Estimates, from a fitted model

Columns: ML-estimated bulk modulus [GPa]; ML-estimated volume per atom [Å³]; ML-estimated linear thermal expansion coefficient [10⁻⁶/K]
Zn₀.₄₇Be₀.₅₃Te = 56 25.0 8.4
VBO₄ = 34.4 11.98 15.4
Ba₂NaCaTbH₁₀ = 37.0 14.09 18.3
AsPO = 18.4 19.79 15.8
Sr₃Cr₅ = 37.1 24.6 17.0
Zr₆N = 116 20.3 7.3
RbCrO2 = 129 13.10 11.6
Ti₂Au₀.₈Al₀.₂O = 182 13.42 10.6
CeSb12C4 = 53 23.9 12.2
GeO (germanium monoxide) (Pnma, No. 62) = 43.9 15.01 13.9
TiMn₀.₀₅₉₁B₁.₉₁₀₉ = 245 8.67 7.3
Lu₂Pt₂O₇ = 224 11.51 6.9
Na0.99Rb0.01CdZn2F7 = 73 12.48 15.3
Co₂.₁₂Ti₀.₈₈O₄ = 167 10.59 10.9
Ba0.94Cd0.06O = 75 20.8 16.2
RbLiSe = 23.8 26.6 30.4
SrS₀.₉₉Se₀.₀₁ = 56 27.2 13.8
Co₂Se₃ (cobalt(III) selenide) = 91 16.52 13.4
EuCuSi₃ = 87 17.82 12.6
FeSi(OH)₆ = 68 8.06 15.4
K₄Mn₂BrCl₇ = 22.4 28.0 27.7
Tb₀.₁Nd₁.₉O₃ = 136 16.20 10.3
NaCr(SiS₃)₂ = 36.7 20.5 13.9
NaSc(SO₄)₂ = 41.5 12.91 13.4
Pt(BiS2)2 (Pnma) = 43.8 23.1 13.5
Cd(AlH4)2 = 13.4 13.17 19.1
Nd2Pd2O7 = 179 12.51 8.4
Zn₃HgSb₂Te₂S₅ = 36.8 25.4 11.0
B₃OCl = 31.2 13.52 13.9
NdZnS3 = 75 21.0 12.6
As₆Se = 31.6 23.1 17.2
Cu₉P₄O₁₉ = 65 11.28 9.6